Approximate values: calculated results with some random noise added.

Result for magnesium incorporated on the hafnium sublattice neighboring scandium incorporated on the hafnium sublattice in monoclinic hafnia (No. 14), approximate PBE0 level, (1-/3-) transition level above the valence band: about 1.3 eV.
Turning to Ca on Y's site next to Si on Y's site in cubic Y2O3 (Ia-3), the approximate HSE06 (0/2-) transition level above the valence band amounts to about 4.9 eV.
For Hf on Y's site next to Si on Y's site in cubic Y2O3 (Ia-3), we find the approximate r2SCAN (1-/2-) double acceptor level above the valence band to be about 4.7 eV.
Entry for copper incorporated on the zinc sublattice neighboring a zinc vacancy defect in wurtzite zinc oxide (No. 186): approximate r2SCAN acceptor ionization energy (0/1-) = 0.31 eV.
Estimated (3-/5-) transition level above the valence band for carbon incorporated on the aluminum sublattice neighboring an oxygen self-interstitial in corundum (aluminum oxide) (remark: some electrons of C_Al–O_i(-5) may be the host's own; C_Al–O_i(-5) may not be converged) (approximate PBE0): about 7.67 eV.
The short answer is that the approximate r2SCAN (3+/2+) triple donor level above the valence band for a vacancy of Si next to interstitial O in β-Si3N4 (P63/m) (remark: v_Si–O_i(+2) can rearrange into a lower defect; v_Si–O_i can rearrange into a lower defect) is about -0.73 eV.
For Ca on La's site next to a vacancy of La in rhombohedral LaAlO3 (R-3c) (remark: the host may rearrange around Ca_La–v_La(+1); a lower state of Ca_La–v_La(+1) may be missing; the host may rearrange around Ca_La–v_La(0)), we find the approximate HSE06 (1+/0) donor level above the valence band to be 0.9 eV.
In the approximate HSE06 description of nitrogen incorporated on the oxygen sublattice neighboring hydrogen in an interstitial position in wurtzite zinc oxide (No. 186) (remark: N_O–H_i(+4) may not be converged), the (4+/1+) transition level above the valence band is about -0.2 eV.
With the approximate r2SCAN functional, the acceptor ionization energy (0/1-) for a tungsten divacancy in tungstenite (tungsten disulfide) (No. 194) (remark: the host may rearrange around v_W–v_W(-1)) works out to about 0.55 eV.
With exchange and correlation described by approximate HSE06, the (2-/3-) triple acceptor level above the valence band for As on Si's site next to a vacancy of Si in zinc-blende SiGe (F-43m, an ordered alloy) (remark: As_Si–v_Si(-2) can rearrange into a lower defect; As_Si–v_Si(-3) can rearrange into a lower defect) is 0.94 eV.
For the acceptor ionization energy (0/1-) of magnesium incorporated on the hafnium sublattice neighboring yttrium incorporated on the zirconium sublattice in ordered Hf₀.₅Zr₀.₅O₂ (No. 7, modeled as an ordered alloy) (remark: the host may rearrange around Mg_Hf–Y_Zr(0)), approximate PBE0 yields about 1.6 eV.
We consider Mg on Al's site next to Ti on Al's site in α-Al2O3 (R-3c), for which the approximate HSE06 acceptor ionization energy (0/1-) is 5.0 eV.
Checked the approximate HSE06 (1-/2-) double acceptor level above the valence band for a carbon–silicon divacancy in 4H-silicon carbide and got 2.3 eV.
Approximate PBE0 puts the (2+/1+) double donor level above the valence band for lanthanum incorporated on the zirconium sublattice neighboring titanium incorporated on the zirconium sublattice in monoclinic zirconium dioxide (No. 14) (remark: the host may rearrange around La_Zr–Ti_Zr(+1); the host may rearrange around La_Zr–Ti_Zr(+2)) at 1.0 eV.
With approximate PBE0, the (2+/1+) double donor level above the valence band for carbon incorporated on the oxygen sublattice neighboring magnesium incorporated on the aluminum sublattice in α-aluminum oxide (No. 167) is about 3.58 eV.
